crystal, space group, system, theory, remark, result
AlAs/InAs0.3125P0.4375Sb0.25 on GaP(001), -, -, ML-HSE06 + spin-orbit coupling, this method failed a lab check, conduction band offset (InAs0.3125P0.4375Sb0.25 relative to AlAs) -0.4 eV
C16H12P8Zn, C2/c, -, ML-r²SCAN+rVV10, -, effective mass of a hole (m*h) 5 m₀
GaAlO3, Pna21, Ge on Ga's site, ML-HSE06, further charges may be stable, (+/0) defect level above the top of the valence band 5.0 eV
Y2H2SO3, C2, -, ML-r²SCAN+U+rVV10, without LO-TO splitting, ω_max(Γ) 3179 cm-1
TiZn2Ge2, Pc, -, ML-HSE06, -, predicted bandgap 0.0 eV
Zn0.72Ti0.18Al0.1O1.23 glass, -, -, ML-r²SCAN+rVV10, a learned potential made the glass, mass density 5.0 g/cc
Cu0.56Fe0.32Lu0.12 glass, -, -, ML-r²SCAN, a learned potential made the glass, mass density 9.2 g/cc
"trigonal La2O3 (01-11)/orthorhombic Si2N2O (100) interface, lattice match 2", -, -, ML-r²SCAN+rVV10 with HSE06 band edges, -, valence band offset (La2O3 relative to Si2N2O) 0.5 eV
"β-Al0.25In0.5Ga1.25O3/β-(AlxIn1−x)2O3 (x = 0.75) interface, pseudomorphic on β-AlGaO3(−201)", -, -, an ML model of a dielectric-dependent hybrid + spin-orbit coupling, this method failed a lab check, conduction band offset (β-Al1.5In0.5O3 relative to β-Al0.25In0.5Ga1.25O3) 1.1 eV
Cd3ZnSe4, I-42m, "neutral Cd-site vacancy, Cd-rich", ML-r²SCAN+rVV10, -, formation energy E_f 3.6 eV
Sc2Ag2Ga3, C2/m, -, ML-r²SCAN, -, K0 93 GPa
Ca2Nb2O7, P-31m, -, ML-r²SCAN, -, static dielectric constant ε0 9
(221)-oriented Ti6ZnCu surface, Pm-3, -, ML-r²SCAN, -, work function Φ 3.6 eV
YNi3Ge12, P4/mmm, -, ML-r²SCAN, -, predicted bandgap 0.0 eV
SrAc2Si2O8, R-3m, -, ML-r²SCAN, -, static dielectric constant ε0 23
LiSrCrF6, P1, -, ML-r²SCAN+U, -, effective mass of a hole (m*h) 39 m₀
NbCr2, P63/mmc, (11-20) surface, ML-r²SCAN, -, r2SCAN-calculated sulfur adsorption energy ΔE_S -3.7 eV
amorphous As93Sc7 oxynitride with 23% N, -, -, ML-r²SCAN, a learned potential made the glass, energy of formation per atom -1.5 eV per atom
MoSe2 monolayer/Ag (111) interface, -, -, ML-r²SCAN+rVV10, -, work of adhesion W_adh for rigid separation 0.7 J/m^2
C34H18Te2, C2, -, ML-r²SCAN+rVV10, -, electron effective mass 4 m₀
SrCu2Ir, R3m, -, ML-r²SCAN, -, free-carrier plasma frequency 4.1 eV
Au, Fm-3m, dilute La solute, ML-r²SCAN, -, solution energy relative to the elemental solute -2.2 eV
(112)-oriented CeO surface, C2/m, -, ML-r²SCAN, -, specific surface energy 0.8 J/m^2
SrBiGaO4, Cmcm, -, ML-r²SCAN, -, static dielectric constant ε0 27